ML-r²SCAN with HSE06 band edges predicts that interstitial N in InZr3N5 (Cm) (remark: further charges may be stable) has an E(-1/0) - E_VBM of 1.3 eV. ML-DD-RSH-CAM gives Cl on O's site in ZnRh2O4 (Fd-3m) (remark: further charges may be stable) an E(-1/0) - E_VBM of 3.3 eV. ML-r²SCAN+rVV10 with HSE06 band edges predicts that F on Se's site in GeSe3 (P-43n) (remark: further charges may be stable) has an E(-1/0) - E_VBM of 1.0 eV. ML-HSE06 predicts that a P-on-Se substitution (P_Se) in CsAs₂Se₃ (Pnma) (remark: further charges may be stable) has an E(-1/0) - E_VBM of 0.9 eV. ML-HSE06 predicts that a vacancy on the Mo sublattice (V_Mo) in Mo₂Se₃O (P3m1) (remark: further charges may be stable) has an E(-1/0) - E_VBM of 0.6 eV. ML-DD-RSH-CAM predicts that a vacancy on the N sublattice (V_N) in Be₆MoWN₈ (beryllium molybdenum tungsten nitride) (Pmn2₁) (remark: further charges may be stable) has an E(-1/0) - E_VBM of 3.8 eV. ML-r²SCAN+rVV10 with HSE06 band edges gives a N-on-S substitution (N_S) in ScAgP₂S₆ (P-31c) (remark: further charges may be stable) an E(-1/0) - E_VBM of 0.7 eV. ML-HSE06 gives a Mg-on-Ga substitution (Mg_Ga) in Ga₂S₃ (gallium sulfide) (P6₁) (remark: further charges may be stable) an E(-1/0) - E_VBM of 0.7 eV. ML-r²SCAN+rVV10 with HSE06 band edges gives S on Ba's site in Ba2ZnS3 (Pnma) (remark: further charges may be stable) an E(-1/0) - E_VBM of 1.5 eV. ML-r²SCAN with HSE06 band edges predicts that an Al-on-Si substitution (Al_Si) in Cu₂SiS₃ (Cmc2₁) (remark: further charges may be stable) has an E(-1/0) - E_VBM of 0.1 eV. ML-DD-RSH-CAM gives a Nb-on-Si substitution (Nb_Si) in Li₉Mn₃Si₃Ag₅Se₁₆ (P2₁/c) (remark: further charges may be stable) an E(-1/0) - E_VBM of 2.3 eV. ML-r²SCAN+rVV10 with HSE06 band edges predicts that Cl on F's site in C16H8F6O2 (P21/c) (remark: further charges may be stable) has an E(-1/0) - E_VBM of 4.1 eV. ML-r²SCAN with HSE06 band edges gives a Pt-on-Sc substitution (Pt_Sc) in Sr₂BiScO₆ (strontium bismuth scandium oxide) (P2₁/c) (remark: further charges may be stable) an E(-1/0) - E_VBM of 3.0 eV. ML-HSE06 predicts that a C-on-O substitution (C_O) in CaLi₂GeO₄ (I-42m) (remark: further charges may be stable) has an E(-1/0) - E_VBM of 3.9 eV. ML-r²SCAN with HSE06 band edges predicts that an Al-on-C substitution (Al_C) in C₁₉H₁₈N₂ (P-1) (remark: further charges may be stable) has an E(-1/0) - E_VBM of 2.4 eV. ML-HSE06 gives Cu on the Be site (Cu_Be) in BeCuAgSiTe₄ (I-4) (remark: further charges may be stable) an E(-1/0) - E_VBM of 0.1 eV.